Estimated by a model fitted to DFT

{"compound": "film of Y2BiO2 (101) on Te2SO7 (110)", "method": "estimated r2SCAN+rVV10", "remark": "this method failed a lab check: work of separation", "work of separation per unit area [J/m^2]": 1.08}
{"compound": "film of TaS3 (10-2) on NaF (100)", "method": "estimated r2SCAN+rVV10", "remark": "this method failed a lab check: work of separation", "work of separation per unit area [J/m^2]": 0.17}